ML-DFT-r2SCAN predicts that a dilute W solute in molybdenum (space group Im-3m, cubic) has a solution energy E_sol (elemental solute reference) of -0.18 eV.
ML-r2SCAN+rVV10 predicts that amorphous Ta–Y–B–O (26.3 at.% Ta, 2.1 at.% Y, 1.2 at.% B and 70.5 at.% O) (remark: a learned potential made the glass) has an elastic modulus of 90 GPa.
ML-r2SCAN+rVV10 with HSE06 band edges predicts that a Pd3B(010) [Pnma] contact on AgAlTe2(110) [I-42d] (remark: this method failed a lab check) has an n-type barrier height of 1.24 eV.
ML-r2SCAN+rVV10 predicts that CuInTe2(103) [I-42d]/MoO2(010) [P21/c] (remark: this method failed a lab check) has a work of interfacial separation of 0.67 J m-2.
ML-DFT-HSE06 predicts that the point defect Y_O in Cs5BiMo4O16 (space group C2/c, monoclinic) (remark: further charges may be stable) has a (+1/0) defect level above the top of the valence band of 3.54 eV.
ML-DFT-r2SCAN gives the point defect V_Mn (q = 0) in Mn3AsS4 (space group Pmn21, orthorhombic) (under manganese-rich conditions) a ΔEf of 2.38 eV.
ML-RPBE predicts that the (100) surface plane of VFeIrGa (space group F-43m, cubic) has a DFT (RPBE) adsorption energy for H* of -0.52 eV.
ML-DFT-r2SCAN predicts that GaP(110) with a NbN overlayer has an interface energy E_int of 0.82 J m-2.
ML-r2SCAN+rVV10 predicts that ZrPtGe(001) [Pnma]/Zr2InN(0001) [P63/mmc] (remark: this method failed a lab check) has a work of interfacial separation of 4.25 J m-2.
ML-DFT-r2SCAN predicts that the point defect V_Y (q = 0) in Y2FeIr4Zn3 (space group P-4m2, tetragonal) (under yttrium-rich conditions) has a ΔEf of 4.74 eV.
ML-r2SCAN+U+rVV10 predicts that Na2AgMnCl6 (space group P1, triclinic) has a B0 of 28.9 GPa.
ML-r2SCAN+rVV10 with HSE06 band edges gives Y2O3(110) with a CuAu(101) overlayer an n-type barrier height of 2.77 eV.
ML-r2SCAN+rVV10 gives Li2O(111) [Fm-3m]/TiGe2(111) [Fddd], fit 3 (remark: this method failed a lab check) a work of interfacial separation of 0.48 J m-2.
ML-DFT-HSE06 predicts that the point defect Fe_Li in octalithium plumbate (space group R-3, rhombohedral) (remark: further charges may be stable) has a (0/-1) defect level above the top of the valence band of 3.73 eV.
an ML model of a dielectric-dependent hybrid + SOC gives the β-Ga1.25Al0.75O3–β-Al1.25In0.5Ga0.25O3 heterointerface, pseudomorphic on β-Al1.25Ga0.75O3(010) (remark: this method failed a lab check) a valence band lineup (first layer measured from the second layer) of 0.10 eV.
an ML model of a dielectric-dependent hybrid + SOC gives the KSb0.5Ta0.5O3–Bi0.5La0.5InO3 heterointerface, pseudomorphic on Ba0.5Pb0.5HfO3(001) (remark: this method failed a lab check) a valence band lineup (first layer measured from the second layer) of -0.83 eV.